# Machine-learning estimates for possibly hypothetical materials (not first-principles results)

orthorhombic SnO2 (Pbcn), oxygen vacancy diffusion, path: the easiest by ML-r2SCAN on a learned potential's paths -> migration barrier 1.18 eV
GaAsO3 (P6322) by ML-r2SCAN -> mean electron effective mass 0.95 m_e
triclinic Ba2Sr2HfPtO8 (P1) by ML-r2SCAN -> hole mass 3.4 m_e
orthorhombic Ba8Au2InC (Cmmm) by ML-r2SCAN -> plasma frequency 1.59 eV
glassy Ga18Si12.4Y7.1O62.5 by an ML model of a learned potential -> density 3.74 g/cm³
RaSrCrAmO6 (C2/c), (011) surface by ML-r2SCAN+U+rVV10 -> surface energy 1.21 J/m2
orthorhombic FeCuZn3 (Cmcm) by ML-r2SCAN -> plasma frequency 4.33 eV
amorphous Ti88Si12 oxide by ML-r2SCAN with HSE06's shift (remark: a learned potential made the glass; this method failed a lab check) -> estimated Tauc gap 4.07 eV
Pm-3m SrHg(111)/P63mc BeO(11-20) by ML-r2SCAN+rVV10 (remark: this method failed a lab check) -> work of separation 0.54 J/m²
Fm-3m Al(100)/P4/nmm AgLaOS(001) by ML-r2SCAN+rVV10 with HSE06 band edges (remark: this method failed a lab check) -> electron barrier 1.52 eV
glassy SiTeSeS (atomic ratio Si:Te:Se:S = 25:23:13:39) by ML-r2SCAN (remark: a learned potential made the glass) -> static dielectric constant 7.45
orthorhombic MgCu2O4 (Imma), calculated at 300 K by ML-r2SCAN+U -> isotopically pure lattice thermal conductivity 27.2 W/(m K)